Machine-learning estimates for real and hypothetical materials.

Calculations on interstitial Ga in Ga3AlP4 (space group Cc) with ML-HSE06 hybrid DFT (remark: further charges may be stable) yield a (+1/0) level relative to the valence band maximum of 2.27 eV.